compound  space group  system  functional  remark  result
a-Si–Zr–Al–O (17.1 at.% Si, 11.6 at.% Zr, 5.5 at.% Al and 65.8 at.% O)  -  -  ML-r2SCAN+rVV10  a learned potential made the glass  material density 3.39 g/cm³
Ba1 La2 O10 Si3  P21/m  barium antisite on the lanthanum site  ML-DD-RSH-CAM  further charges may be stable  donor level (+/0) above Ev 1.26 eV
Cs1 O12 Pb5 Sc1  Cm  -  ML-r2SCAN+rVV10  -  predicted VBM–CBM gap 1.01 eV
In2 Mg1 S3 Se1  C2/m  -  ML-r2SCAN+rVV10  -  electron effective mass m* 0.242 m_e
Ti3SiC2 contact to InAs (001)  -  -  ML-r2SCAN  -  interfacial energy γ -0.85 J m⁻²
C13H16O3  P21  -  ML-r2SCAN  -  orientation-averaged linear expansion coefficient α(300 K) 24.4 ×10⁻⁶ K⁻¹
GaAs1−xSbx (x = 0.5625)/Zn0.5Mg0.5S0.25Te0.75 heterostructure on GaAs(001)  -  -  ML-HSE06 + spin-orbit coupling  this method failed a lab check  conduction band offset (Zn0.5Mg0.5S0.25Te0.75 relative to GaAs0.4375Sb0.5625) 0.18 eV
Cu1 F2 O3 W1  Cmcm  -  ML-r2SCAN+U  without LO-TO splitting  top zone-centre optical mode 1024 cm-1